Machine-learning estimates for possibly hypothetical materials.

[ML-HSE06 hybrid DFT] Mg2GaSbN4 (space group Pmn21), (110) surface, from the bulk band edges: IP = 5.7 eV
[ML-HSE06 hybrid DFT] Rb2LiLa3S6 (space group P-3m1): estimated VBM–CBM gap = 3.2 eV
[ML-r2SCAN meta-GGA] W2Ir9Pt (space group P4/mmm), (201) surface: electron work function = 5.3 eV
[ML-r2SCAN+rVV10] melt-quenched amorphous (Al2O3)0.457(HfO2)0.378(La2O3)0.118(SiO2)0.047 (remark: a learned potential made the glass): dens. = 5.5 g cm⁻³
[ML-r2SCAN+rVV10 with HSE06 band edges] film of Os (0001) on ZnAl2O4 (110) (remark: this method failed a lab check): φBn = 2.7 eV
[ML-r2SCAN+rVV10 with HSE06 band edges] film of LiTl (110) on trigonal SiO2 (01-11) (remark: this method failed a lab check): φBn = 2.6 eV
[ML-HSE06 + SOC] ZnS1−xTex (x = 0.9375)–AlxGa1−xSb (x = 0.0625) heterointerface, coherently strained to (001)-oriented ZnS0.0625Te0.9375 (remark: this method failed a lab check): valence band offset (first layer relative to the second layer) = -0.8 eV
[ML-r2SCAN+rVV10] MgGeTe2 (space group R-3m): K0 = 53 GPa
[ML-r2SCAN+rVV10] melt-quenched amorphous (Al2O3)0.786(HfO2)0.179(BaO)0.036 (remark: a learned potential made the glass): ΔE_form = -3.3 eV atom⁻¹
[ML-r2SCAN+rVV10 with HSE06 band edges] AgZn2AlTe4 (space group I-42m), Pt incorporated on the Te sublattice (Pt_Te) (remark: further charges may be stable): charge-state transition level (-/0) referenced to the VBM = 0.7 eV
[ML-r2SCAN+rVV10] As (space group R-3m), dilute Ni impurity: impurity solution energy relative to its pure element = 0.5 eV
[ML-r2SCAN+rVV10] CuAsTe2 (space group Pnma), (001) facet: E_surf = 0.3 J/m2
[ML-r2SCAN+U and HSE06] Li2CoSi2O6 (space group Fdd2): electronic contribution to the dielectric constant = 2.7
[ML-r2SCAN+rVV10 with HSE06 band edges] film of Nb6C5 (11-1) on Ba2SnO4 (001) (remark: this method failed a lab check): φBn = 0.5 eV
[ML-r2SCAN meta-GGA] GdYH2O2 (space group P4/nmm), (102) facet: IP = 5.2 eV
[ML-DD-RSH-CAM] Mg3BN3 (space group P4/mmm), missing N atom (V_N) (remark: further charges may be stable): charge-state transition level (0/+) referenced to the VBM = 1.8 eV